Q: What does ML-r²SCAN+rVV10 with HSE06 band edges give for the niobium vacancy ($\mathrm{V_{Nb}}$) in Ag$_3$NbS$_2$Te$_2$ (Cmm2) (remark: further charges may be stable)?
A: The transition level above valence band (+1/0) is 0.33 eV.

Q: What does ML-HSE06 give for a magnesium dopant on a copper site ($\mathrm{Mg_{Cu}}$) in Cu$_2$Se$_3$Si (Cc) (remark: further charges may be stable)?
A: The transition level above valence band (+1/0) is 1.36 eV.

Q: What does ML-r²SCAN with HSE06 band edges give for a fluorine dopant on an oxygen site ($\mathrm{F_{O}}$) in N$_2$O$_3$Zr$_3$ (Cm) (remark: further charges may be stable)?
A: The transition level above valence band (+1/0) is 3.73 eV.

Q: What does ML-HSE06 give for a niobium dopant on a hafnium site ($\mathrm{Nb_{Hf}}$) in Hf$_7$O$_{16}$Ti (P1) (remark: further charges may be stable)?
A: The transition level above valence band (+1/0) is 3.74 eV.

Q: What does ML-r²SCAN with HSE06 band edges give for a beryllium dopant on a gallium site ($\mathrm{Be_{Ga}}$) in BGa$_7$N$_8$ (Cm) (remark: further charges may be stable)?
A: The transition level above valence band (+1/0) is 0.18 eV.

Task: estimate the ML-r²SCAN with HSE06 band edges result for a nickel dopant on a magnesium site ($\mathrm{Ni_{Mg}}$) in As$_3$Mg$_2$PSi$_2$ (C2) (remark: further charges may be stable).
Answer: transition level above valence band (+1/0) 0.19 eV

Q: What does ML-HSE06 give for an iridium dopant on an oxygen site ($\mathrm{Ir_{O}}$) in O$_4$WZn (P2/c) (remark: further charges may be stable)?
A: The transition level above valence band (+1/0) is 2.71 eV.

Q: What does ML-DD-RSH-CAM give for a boron dopant on a phosphorus site ($\mathrm{B_{P}}$) in Al$_9$As$_3$Ge$_3$P$_{10}$ (Cc) (remark: further charges may be stable)?
A: The transition level above valence band (+1/0) is 0.19 eV.

Task: estimate the ML-HSE06 result for O on N's site in InAlN2 (I-42d) (remark: further charges may be stable).
Answer: transition level above valence band (+1/0) 2.58 eV

Task: estimate the ML-r²SCAN with HSE06 band edges result for the ruthenium vacancy ($\mathrm{V_{Ru}}$) in HfRu$_4$Si$_2$Zr (P4/mmm) (remark: further charges may be stable).
Answer: transition level above valence band (+1/0) 0.23 eV

Q: What does ML-HSE06 give for Si on Al's site in K3Al2BP4 (Pm) (remark: further charges may be stable)?
A: The transition level above valence band (+1/0) is 1.82 eV.

Q: What does ML-DD-RSH-CAM give for interstitial selenium ($\mathrm{Se_{i}}$) in Al$_6$Ga$_7$H$_{21}$S$_7$Se$_7$Si$_{28}$ (P1) (remark: further charges may be stable)?
A: The transition level above valence band (+1/0) is 0.74 eV.

Task: estimate the ML-DD-RSH-CAM result for phosphorus on the indium site ($\mathrm{P_{In}}$) in AlInP$_2$ (R3m) (remark: further charges may be stable).
Answer: transition level above valence band (+1/0) 1.33 eV

Task: estimate the ML-r²SCAN with HSE06 band edges result for Er on Ag's site in KAg3S2 (C2/m) (remark: further charges may be stable; 4f levels left out).
Answer: transition level above valence band (+1/0) 1.09 eV

Task: estimate the ML-DD-RSH-CAM result for a cobalt dopant on a magnesium site ($\mathrm{Co_{Mg}}$) in MgO$_5$Te$_2$ (Pbcn) (remark: further charges may be stable).
Answer: transition level above valence band (+1/0) 1.04 eV

Task: estimate the ML-HSE06 result for Bi on V's site in Ba3V2O8 (R-3m) (remark: further charges may be stable).
Answer: transition level above valence band (+1/0) 1.57 eV

Q: What does ML-HSE06 give for a sulfur dopant on a phosphorus site ($\mathrm{S_{P}}$) in MgP$_2$Si (Pna2$_1$) (remark: further charges may be stable)?
A: The transition level above valence band (+1/0) is 1.88 eV.

Task: estimate the ML-HSE06 result for Cl on O's site in CaCu2O4 (I41/a) (remark: further charges may be stable).
Answer: transition level above valence band (+1/0) 1.60 eV

Q: What does ML-r²SCAN with HSE06 band edges give for Sb on Ba's site in Ba3La2Sb4 (P41) (remark: further charges may be stable)?
A: The transition level above valence band (+1/0) is 0.53 eV.

Q: What does ML-HSE06 give for an iodine dopant on a sulfur site ($\mathrm{I_{S}}$) in SSeSi (P2$_1$/c) (remark: further charges may be stable)?
A: The transition level above valence band (+1/0) is 2.20 eV.

Q: What does ML-HSE06 give for P on S's site in RbDyS2 (R-3m) (remark: further charges may be stable; 4f levels left out)?
A: The transition level above valence band (+1/0) is 0.91 eV.

Task: estimate the ML-HSE06 result for an oxygen dopant on a fluorine site ($\mathrm{O_{F}}$) in Ba$_3$F$_{10}$Hf (Cmcm) (remark: further charges may be stable).
Answer: transition level above valence band (+1/0) 2.16 eV

Q: What does ML-r²SCAN with HSE06 band edges give for interstitial In in GaInN2 (Pmc21) (remark: further charges may be stable)?
A: The transition level above valence band (+1/0) is 1.63 eV.

Task: estimate the ML-r²SCAN+rVV10 with HSE06 band edges result for interstitial Li in Te (R-3) (remark: further charges may be stable).
Answer: transition level above valence band (+1/0) 0.85 eV